Within ML-r2SCAN+rVV10, P63/mmc V2AlC(0001) on Pmc21 ScAlN2(100) [wurtzite (11-20)] (remark: this method failed a lab check) is found to have a work of separation of 3.14 J/m².

a film of WSi2(110) (I4/mmm) on InTaO4(010) (P2/c) was studied in ML-r2SCAN+rVV10 (remark: this method failed a lab check), where its work of separation equals 1.70 J/m².

Within ML-r2SCAN+rVV10, a film of TiGe2(010) (Fddd) on AgScSe2(10-10) (P-3m1) (remark: this method failed a lab check) is found to have a work of separation of 1.18 J/m².

Within ML-r2SCAN+rVV10, a film of Co2AlSi2(01-11) (P-3m1) on Li2O(111) (Fm-3m) (remark: this method failed a lab check) is found to have a work of separation of 0.82 J/m².